ML estimates for materials that may not exist (not simulated directly).

Y₇Cu₃Te₁₂(101) slab in P1, no. 1 by ML-r²SCAN+rVV10 -> E_surf 0.54 J m⁻²